ML-hybrid DFT (HSE06) predicts that orthorhombic BaAuGaSe3 (Pccn, #56) has an estimated band gap of 2.09 eV. ML-hybrid DFT (HSE06) gives monoclinic In2VLi2Br2 (C2/m, #12) an estimated band gap of 0.20 eV. ML-hybrid DFT (HSE06) predicts that Al2SeO6 (P321) has an estimated band gap of 4.48 eV. ML-hybrid DFT (HSE06) predicts that CaPuScTl2Br10 (R3) has an estimated band gap of 3.42 eV. ML-hybrid DFT (HSE06) predicts that triclinic In3WO6 (P-1, #2) has an estimated band gap of 0.37 eV. ML-hybrid DFT (HSE06) predicts that BaPaTlCu5S6 (P-1) has an estimated band gap of 1.68 eV. ML-hybrid DFT (HSE06) gives ZnBe4Te5 (P42/mmc) an estimated band gap of 2.16 eV. ML-DD-r²SCANH with spin-orbit coupling gives monoclinic Mg2In4O3S5 (Cm, #8) an estimated band gap of 2.69 eV. ML-hybrid DFT (HSE06) gives MgScGeS4 (Imma) an estimated band gap of 0.00 eV. ML-hybrid DFT (HSE06) gives monoclinic Y4Hf2Te5PdS (P2/m, #10) an estimated band gap of 0.00 eV. ML-hybrid DFT (HSE06) predicts that orthorhombic Rb3GdP2 (Ibam, #72) has an estimated band gap of 1.42 eV. ML-DD-RSH-CAM with spin-orbit coupling predicts that orthorhombic ordered Cs2Ba1.75Sr0.25Te3 (Pmna, #53) has an estimated band gap of 3.11 eV. ML-hybrid DFT (HSE06) predicts that CaTiInClO4 (P-1) has an estimated band gap of 4.66 eV. ML-GW (G0W0@r²SCAN) gives rhombohedral SrMg2(AsO4)2 (R-3, #148) an estimated band gap of 7.04 eV. ML-hybrid DFT (HSE06) gives rhombohedral Na3Zn4F8 (R32, #155) an estimated band gap of 0.00 eV. ML-hybrid DFT (HSE06) predicts that cubic CrBe7 (Fm-3m, #225) has an estimated band gap of 0.00 eV. ML-hybrid DFT (HSE06) gives rhombohedral CsP3 (R3, #146) an estimated band gap of 2.56 eV. ML-hybrid DFT (HSE06) gives triclinic Ni3CrMo2O12 (P-1, #2) an estimated band gap of 3.26 eV. ML-hybrid DFT (HSE06) predicts that CdMnI6 (P-31m) has an estimated band gap of 0.00 eV. ML-hybrid DFT (HSE06) gives monoclinic Hf3SnMoPd2Pt12 (P21/m, #11) an estimated band gap of 0.00 eV. ML-hybrid DFT (HSE06) predicts that monoclinic GdPSe3S (C2/m, #12) has an estimated band gap of 1.95 eV. ML-hybrid DFT (HSE06) predicts that triclinic Mn3O2F6 (P-1, #2) has an estimated band gap of 1.29 eV. ML-hybrid DFT (HSE06) predicts that Sn8Ge7VF48 (Fmmm) has an estimated band gap of 2.58 eV. ML-hybrid DFT (HSE06) gives orthorhombic BaSnS3 (P212121, #19) an estimated band gap of 2.76 eV. ML-hybrid DFT (HSE06) predicts that Zn26AlS27 (F-43m) has an estimated band gap of 0.00 eV. ML-hybrid DFT (HSE06) predicts that tetragonal NiO9Ag2 (P4/mmm, #123) has an estimated band gap of 0.29 eV. ML-hybrid DFT (HSE06) gives triclinic C7H7Cl2NO2Te (P-1, #2) an estimated band gap of 3.38 eV. ML-hybrid DFT (HSE06) predicts that CsRuSe2 (C2/c) has an estimated band gap of 0.80 eV. ML-hybrid DFT (HSE06) gives monoclinic Ga10H16N2S4 (C2/m, #12) an estimated band gap of 3.71 eV. ML-DD-RSH-CAM predicts that triclinic Na6Hf3GeS10 (P1, #1) has an estimated band gap of 2.72 eV. ML-hybrid DFT (HSE06) predicts that monoclinic ZnGa2Cu3Sn2 (C2/m, #12) has an estimated band gap of 0.00 eV. ML-hybrid DFT (HSE06) gives monoclinic C11H9N3O2S (P21, #4) an estimated band gap of 3.40 eV.